## In₀.₈₁₂₅Ga₀.₁₈₇₅As/In₀.₈₁₂₅Al₀.₀₆₂₅Ga₀.₁₂₅As heterojunction (substrate: InP(001))
ML-HSE06 with spin–orbit coupling results
remark: this method failed a lab check
valence-band offset (In₀.₈₁₂₅Ga₀.₁₈₇₅As minus In₀.₈₁₂₅Al₀.₀₆₂₅Ga₀.₁₂₅As): 0.0 eV

## amorphous In50Sn39Ga11 oxide
ML-r2SCAN+rVV10 results
remark: a learned potential made the glass
mass per unit volume: 6.6 g/cc

## Na₄Br₃Cl [Cmmm]
ML-r2SCAN+rVV10 results
effective mass of electrons: 0.4 m0

## amorphous La0.7P0.3O1.8 on Ge
ML-r2SCAN with hybrid band edges results
remark: a learned potential made the glass; this method failed a lab check
conduction-edge offset (La₀.₇P₀.₃O₁.₈ relative to Ge): 3.5 eV

## (111)-oriented Rb₂LiMoF₆ surface [Fm3̄m], from the bulk band edges
ML-r2SCAN+U results
valence band maximum below the vacuum level: 4.3 eV

## Sr₂YCoO₅ [Pc]
ML-HSE06 results
electronic contribution to the dielectric constant: 4.0

## CaAu5 on InGaAs2(001)
ML-r2SCAN with HSE06 band edges results
remark: this method failed a lab check
n-type Schottky barrier height: -0.2 eV

## Be₂Mn₃O₈ [R3̄m], neutral O vacancy defect, O-rich
ML-r2SCAN+U results
E_f: 2.9 eV

## YAu/diamond (110) Schottky contact
ML-r2SCAN results
areal energy density of the interface: 3.6 J/m^2

## Sc₃RuC₄/AlN (101̄0) Schottky contact
ML-r2SCAN with HSE06 band edges results
remark: this method failed a lab check
n-type Schottky barrier height: 2.6 eV

## Ra₂NbAlO₆ [Fm3̄m]
ML-r2SCAN+U results
formation energy from the elements: -3.2 eV/atom

## Cs2PdC2 [P-3m1]
ML-HSE06 results
electronic contribution to the dielectric constant: 4.6

## TbFeCo [Imma]
ML-r2SCAN results
K0: 105 GPa

## Gd2HgS4 [Fd-3m], (111) surface
ML-r2SCAN results
surface energy γ: 0.6 J/m^2

## Na₂Y₂SeS₃ [C2], Ga on the Se site
an ML model of the study of a defect (r2SCAN, against HSE06's band edges) results
remark: further charges may be stable
ΔHf of the defect at EF = E_VBM + Eg/2 in its most favorable growth limit: 2.3 eV

## monolayer Bi2Te3 on Ru(10-11)
ML-r2SCAN+rVV10 results
unrelaxed interfacial cleavage energy: 3.0 J/m^2